B1 Se3 Y1 in Pm; ML-r2SCAN+rVV10 and r2SCAN; largest thin-film piezoelectric coefficient e31,f 0.24 C m⁻²
Al3 Cu1 Zn2 in P63/mmc; ML-DFT (r2SCAN); plasmonic quality factor −ε1/ε2 at 633 nm 1.1
Ni1 Ta2 Te5 in Cmcm; ML-r2SCAN+rVV10; Young's modulus of elasticity 47 GPa
Cr1 O8 Sb2 in C2/c, at 300 K; ML-DFT (r2SCAN); phonon frequency below which 90% of the heat is carried 181 cm-1
Ba4 Pd1 in I4/m; ML-DFT (r2SCAN); product of resistivity and electron mean free path along the least favourable axis 52 ×10⁻¹⁶ Ω m²
As1 Nb4 Se3 Y8 in R-3m; ML-r2SCAN+rVV10; VLT (10 nm film) 31 %
B5 Br1 Se5 in Pmn21; ML-r2SCAN+rVV10; valence band DOS mass 1.9 mₑ
amorphous ZnO-WO3-GeO2 (molar ratio 52:26:22); ML-r2SCAN+rVV10 (remark: a learned potential made the glass); average cation coordination 4.5
Ga2 Pt2 Sr1 Y1 in P-3m1; ML-DFT (r2SCAN); energy of the lowest-lying plasmon 12 eV
Ag1 In5 La1 in P4/mmm; ML-DFT (r2SCAN); ε2^inter(2 eV) 20
Co1 Ge1 Te1 in Pbca; ML-DFT (r2SCAN); atomization energy per atom with SOC 3.6 eV atom⁻¹
Au3 Ge1 Pd12 in P4/mmm; ML-DFT (r2SCAN); reflectivity at 650 nm 67 %